ML-r2SCAN+rVV10 predicts that Fm-3m NbN(100) on Fm-3m Ag(111), fit 2 has a work function difference (NbN minus Ag) of -1.37 eV.

ML-r2SCAN+rVV10 gives hexagonal NbB<sub>2</sub>(10-11) on orthorhombic Mo<sub>2</sub>C(010) a work function difference (NbB<sub>2</sub> minus Mo<sub>2</sub>C) of 0.06 eV.